Values estimated by a neural network for real and hypothetical materials.

ScMoPt₂ (Cmcm) | ML-r2SCAN meta-GGA | E_f: -0.78 eV per atom
bilayer AgRhP₂Se₆ | ML-r2SCAN+rVV10 (remark: this method failed a lab check) | work of separation W_sep: 0.284 J/m^2
(0001) hexagonal Nd(OH)₃ surface, from the bulk band edges | ML-r2SCAN meta-GGA (remark: 4f levels left out) | E_vac − E_VBM: 5.25 eV
β-Ga₁.₇₅In₀.₂₅O₃/β-Ga₀.₅Al₁.₅O₃ interface, coherently strained to (010)-oriented β-AlGaO₃ | an ML model of a dielectric-dependent hybrid+SOC (remark: this method failed a lab check) | VBO (β-In₀.₂₅Ga₁.₇₅O₃ − β-Al₁.₅Ga₀.₅O₃): 0.16 eV
HfW₂ on a GaP(110) substrate | ML-r2SCAN meta-GGA | γ_int: 0.40 J/m^2
ZrVPt₆ (P4/mmm) | ML-r2SCAN meta-GGA | shear modulus G: 107 GPa
DyTiO₃Br (C2/m) | ML-r2SCAN meta-GGA | ion-clamped dielectric constant: 4.51
InAs/Ga₀.₆₂₅Al₀.₃₇₅Sb interface, coherently strained to (001)-oriented In₀.₆₂₅Al₀.₃₇₅As | ML-HSE06+SOC (remark: this method failed a lab check) | VBO (InAs − Al₀.₃₇₅Ga₀.₆₂₅Sb): -0.54 eV
Ca₂N on a diamond(110) substrate | ML-r2SCAN meta-GGA | γ_int: 3.82 J/m^2
BaTa2O6 (P4/mmm), carriers: electrons | ML-HSE06 with spin-orbit coupling where it matters, over all directions | electron effective mass: 0.49 m_e
ordered ScAs₀.₂P₀.₈ (I4/m), P_Sc–Sc_P double antisite, charge: 0 | ML-r2SCAN+rVV10 | formation energy of a close antisite pair: 7.06 eV
(101̄4) SrRuF₆ surface (R3̄m) | ML-RPBE | RPBE adsorption energy of Cl: 0.40 eV
Ga3SbTe2 (Immm), (010) surface | ML-r2SCAN meta-GGA | r2SCAN-calculated adsorption energy E_ads for NH₂: 0.25 eV
Mn₅Te₃As₂Ir₁₂Pd₁₈ (P4/mmm) | ML-r2SCAN meta-GGA | E_f: -0.20 eV per atom
Be₄CdHg₃Te₇S₂ (P2₁/c), substitutional Sn on the Hg site (Sn_Hg), in the growth that favours it most | ML-r2SCAN+rVV10 with HSE06 band edges (remark: further charges may be stable) | defect formation energy with E_F halfway between the VBM and CBM: 0.76 eV
amorphous Si₀.₈Al₀.₂O₁.₉ on top of Ge | ML-r2SCAN with hybrid band edges (remark: a learned potential made the glass; this method failed a lab check) | CBO (Si₀.₈Al₀.₂O₁.₉ − Ge): 4.38 eV
CdSe/AlAs0.0625Sb0.9375 on ZnTe(110) | ML-HSE06+SOC (remark: this method failed a lab check) | CBO (AlAs₀.₀₆₂₅Sb₀.₉₃₇₅ − CdSe): 1.26 eV
Fm-3m NaI(110) on F-43m InAs(110) | ML-r2SCAN+rVV10 with HSE06 band edges | VBO (NaI − InAs): -1.75 eV
amorphous Te₄₉Si₃₅Ge₁₆ | ML-r2SCAN with HSE06's shift (remark: a learned potential made the glass; this method failed a lab check) | predicted band gap energy by the Tauc method: 0.89 eV
Fm-3m ScSe(100) on Pnma NiGe(101) | ML-r2SCAN+rVV10 (remark: this method failed a lab check) | W_sep: 1.75 J/m^2
SrTe₅S₄ (P3̄m1) | ML-r2SCAN meta-GGA | shear modulus G: 9.7 GPa
amorphous Si₀.₆₄Al₀.₃₆O₁.₁₃N₀.₄₆ | ML-r2SCAN meta-GGA (remark: a learned potential made the glass) | predicted bandgap with tail states: 3.72 eV
Mn3Tc8B6Pt (I4/mmm) | ML-r2SCAN meta-GGA | bulk modulus K: 267 GPa
Nb5Cr49N9 (P4/mmm) | ML-r2SCAN meta-GGA | E_f: -0.21 eV per atom